Estimated by a model fitted to DFT

monoclinic HfO2 [P21/c], Fe on Hf's site next to Y on Hf's site; ML-estimated HSE06 (remark: shallow levels aren't counted); (+/0) thermodynamic transition level above the valence band edge: 0.49 eV
beta-Ga2O3 [C2/m], F on O's site next to interstitial Li; ML-predicted HSE06; E_bind for (F_{O}-Li_{i}) (q = +2) from F_{O} (q = +1) + Li_{i} (q = +1) (isolated defects minus complex): -0.39 eV
orthorhombic YF3, Co_{i} migration, charge state +1; surrogate r2SCAN; migration barrier: 1.34 eV
α-quartz SiO2 [P3221, #154], Ga_{Si}-Fe_{Si} complex; ML-HSE06; E_bind for (Fe_{Si}-Ga_{Si}) (q = -1) from Fe_{Si} (q = 0) + Ga_{Si} (q = -1) (isolated defects minus complex): 0.32 eV
C [Fd-3m], B on C's site next to interstitial Na; ML-HSE06; E_bind for (B_{C}-Na_{i}) (q = 0) from B_{C} (q = -1) + Na_{i} (q = +1) (isolated defects minus complex): 1.25 eV
SiC [F-43m], Bi migration by the interstitial mechanism, 3C, charge +3; ML-predicted r2SCAN; migration barrier: 3.82 eV
monoclinic ZrO2 [P21/c, #14], O_{i}-Al_{Zr} complex; ML-estimated HSE06; E_bind for neutral pair from neutral constituents (isolated defects minus complex): 1.16 eV
HfZrO4 (hafnium zirconium oxide) [Pc, #7], W_{Hf}-Al_{Hf} complex, atomically ordered alloy; ML-predicted HSE06 (remark: shallow levels aren't counted); (2+/+) thermodynamic transition level above the valence band edge: 0.73 eV
rutile GeO2, Ti_{Ge}-N_{O} complex; surrogate HSE06; E_bind for E_F = E_v + E_g/2 (isolated defects minus complex): -0.22 eV
Si, Pt_{Si}-Au_{Si} complex; ML-estimated HSE06 (remark: shallow levels aren't counted); (+/0) thermodynamic transition level below the conduction band edge: 0.83 eV
AlN (aluminum nitride), Ni_{i}-Ag_{Al} complex; ML-estimated HSE06; E_bind for neutral pair from neutral constituents (isolated defects minus complex): 3.47 eV
MgO [Fm-3m], Y on Mg's site next to Y on Mg's site; ML-estimated HSE06; E_bind for (Y_{Mg}-Y_{Mg}) (q = 0) from Y_{Mg} (q = 0) + Y_{Mg} (q = 0) (isolated defects minus complex): 0.68 eV